- BeTl2CoBr6 [P21]: ML-r2SCAN+U+rVV10 (remark: without LO-TO splitting) highest phonon wavenumber at q = 0 (without LO–TO splitting) 536 1/cm
- AlF3Ga2Mo3O12 [I-4, #82]: ML-r2SCAN and HSE06 static dielectric constant ε_0 8.4
- NiSbP4O12F4 [P-3]: ML-DD-r2SCANH with spin-orbit coupling predicted E_gap 4.83 eV
- Mg2TeS [Cm], Cl on S's site: ML-r2SCAN+rVV10 with HSE06 band edges (remark: further charges may be stable) acceptor ionization energy (0/−1) 2.83 eV
- amorphous Hf57Ta43 oxynitride with 5% N: ML-DFT (r2SCAN) (remark: a learned potential made the glass) total dielectric constant (electronic + ionic) 19.6
- a-Si–Y–Nb–O–N (19.1 at.% Si, 11.7 at.% Y, 8.2 at.% Nb, 31.2 at.% O and 29.9 at.% N): ML-r2SCAN+rVV10 (remark: a learned potential made the glass) tensile modulus 130 GPa
- Fe4N9Np3PaSr4 [Pmm2, #25]: ML-DFT (r2SCAN) ΔH_f -1.08 eV atom⁻¹
- In0.6875Al0.3125As/In0.75Al0.25P on InP(001): ML-HSE06 + SOC (remark: this method failed a lab check) CBO (In0.75Al0.25P relative to In0.6875Al0.3125As) 0.37 eV